Machine-learning estimates, not calculations

surrogate HSE06 hybrid DFT predicts that the gold–boron complex (Au_C–B_Si) in 4H-silicon carbide has a pair binding energy for Au_C^{+1} + B_Si^{0} ⇌ (Au_C-B_Si)^{+1} (isolated defects minus complex) of 2.44 eV.